Rough figures, taken from calculations and perturbed at random

We ran approximate HSE06 on a complex of an interstitial Fe atom and B at a site normally held by Si at nearest-neighbour separation in silicon and found that its charge transition level (+1/0) below the conduction band minimum is 1.51 eV.